Learned estimates of DFT results (not simulated directly).

compound	symmetry	theory	K$_{0}$ [GPa]
Y$_{3}$Cu	Pnma, #62	ML-r²SCAN	48.4
Na$_{2}$HfO$_{3}$	Cmcm, #63	ML-r²SCAN	76
Cs$_{2}$LaMg$_{2}$BiTe$_{6}$	P2$_{1}$, #4	ML-r2SCAN+rVV10	23.3
Ba2PtIn	F-43m	ML-r²SCAN	30.6